Surrogate-model predictions for possibly hypothetical materials:

| Formula | Method | Remark | Young's modulus (Y) [GPa] |
|---|---|---|---|
| amorphous Cu54B46 oxide | ML-r2SCAN+rVV10 | a learned potential made the glass | 59 |